Note: every value here is a machine-learned estimate of the named method's result; none was calculated or measured. Some random noise has been added.

As for a Ga-for-W substitution complexed with interstitial S in 2H-WSe2 (P63/mmc), the binding energy of the complex for neutral pair from neutral constituents (isolated defects minus complex) with ML-estimated HSE06 comes out at 0.8 eV.
Estimated pairing energy (isolated defects minus complex) for neutral pair from neutral constituents for a N vacancy complexed with a Ga atom occupying a N lattice site in sinoite (Si₂N₂O) (ML-estimated HSE06): 2.7 eV.
The table lists the ML-estimated HSE06 binding energy of the complex (neutral pair from neutral constituents, positive if bound) for a Re substitutional on Al paired with a Si substitutional on Al (Re_Al–Si_Al) in wurtzite aluminium nitride as 0.5 eV.
Within the ML-estimated HSE06 approximation, the E_bind for neutral defects (energy released on pairing) for H on F's site next to interstitial C in CaF2 (Fm-3m) takes the value about 2.7 eV.
ML-estimated HSE06 puts the binding energy (> 0 is attractive) for neutral pair from neutral constituents for a pair made of a Ti interstitial defect and substitutional In on the Si site in 3C-SiC (#216) at 2.8 eV.
This section concerns a pair of adjacent defects in single-layer WSe2 comprising the V_W defect and Zn on the W sublattice, whose neutral-pair binding energy (positive when the pair is more stable than its separate neutral parts) in ML-estimated HSE06 is 1.02 eV.
Based on ML-estimated HSE06, the E_bind (positive means attraction) for neutral pair from neutral constituents for the Br_{O}-Sr_{La} complex in hexagonal La2O3 (P-3m1) is estimated at about 4.7 eV.
